Machine-learning estimates, not calculations

Calculations on substitutional Ca on the Sr site next to substitutional Ga on the Ti site (Ca_Sr–Ga_Ti) in tetragonal strontium titanate with estimated HSE06 (remark: shallow levels aren't counted) yield a (+/-) transition level above the valence band of 0.42 eV.
With surrogate HSE06, we obtain for substitutional Lu on the Zn site next to substitutional Ti on the Zn site (Lu_Zn–Ti_Zn) in wurtzite zinc oxide (remark: shallow levels aren't counted) a (3+/2+) triple donor level above the valence band of 1.85 eV.
Calculations on an O vacancy next to interstitial Na (V_O–Na_i) in monoclinic hafnium oxide [P2_1/c] with surrogate HSE06 (remark: shallow levels aren't counted) yield an acceptor ionization energy (0/-) of 5.18 eV.
With estimated HSE06, we obtain for substitutional C on the O site next to interstitial Mn (C_O–Mn_i) in rutile tin dioxide [P4_2/mnm] (remark: shallow levels aren't counted) a (3+/2+) triple donor level above the valence band of 1.85 eV.
Calculations on interstitial Cr next to interstitial Cu (Cr_i–Cu_i) in carbon (C) [Fd-3m] with ML-predicted HSE06 (remark: shallow levels aren't counted) yield a (2+/+) double donor level above the valence band of 1.32 eV.
Calculations on substitutional B on the La site next to an Al vacancy (B_La–V_Al) in rhombohedral lanthanum aluminate with surrogate HSE06 (remark: shallow levels aren't counted) yield a (3-/5-) transition level above the valence band of 5.02 eV.
With ML-HSE06, we obtain for Br on As's site next to Te on As's site in zinc-blende GaAs (remark: shallow levels aren't counted) a (3+/+) transition level above the valence band of 0.73 eV.
With ML-HSE06, we obtain for substitutional Zr on the Si site next to interstitial H (Zr_Si–H_i) in β-silicon nitride (remark: shallow levels aren't counted) a (-/2-) double acceptor level above the valence band of 5.16 eV.
With surrogate HSE06, we obtain for substitutional Lu on the Si site next to an O antisite on the Zr site (Lu_Si–O_Zr) in zirconium silicate (ZrSiO4) [I4_1/amd] (remark: shallow levels aren't counted) a (4-/5-) transition level above the valence band of 5.67 eV.
With ML-HSE06, we obtain for Mg on Si's site next to Re on Si's site in HfSiO4 [I41/amd] (remark: shallow levels aren't counted) a (3+/2+) triple donor level above the valence band of 0.55 eV.
Calculations on W on Zn's site next to interstitial H in InGaZnO4 [P2/m] (an ordered alloy) with ML-predicted HSE06 (remark: shallow levels aren't counted) yield a (5+/4+) transition level above the valence band of 1.37 eV.
Calculations on substitutional W on the In site next to interstitial Cr (W_In–Cr_i) in zinc-blende indium phosphide with ML-HSE06 (remark: shallow levels aren't counted) yield a (3+/2+) triple donor level above the valence band of 0.32 eV.
With surrogate HSE06, we obtain for substitutional Fe on the B site next to substitutional Mn on the B site (Fe_B–Mn_B) in c-boron nitride (remark: shallow levels aren't counted) a (-/2-) double acceptor level above the valence band of 4.81 eV.
Calculations on substitutional S on the C site next to substitutional Sn on the C site (S_C–Sn_C) in 4H-silicon carbide [P6_3mc] with ML-predicted HSE06 (remark: shallow levels aren't counted) yield a (+/0) donor level above the valence band of 2.68 eV.
With surrogate HSE06, we obtain for Li on Hf's site next to a vacancy of Hf in HfZrO4 [Pc] (an ordered alloy) (remark: shallow levels aren't counted) a (5-/7-) transition level above the valence band of 2.6 eV.
With ML-HSE06, we obtain for substitutional Nb on the Si site next to interstitial Na (Nb_Si–Na_i) in low quartz (silica) (remark: shallow levels aren't counted) a (+/0) donor level above the valence band of 4.73 eV.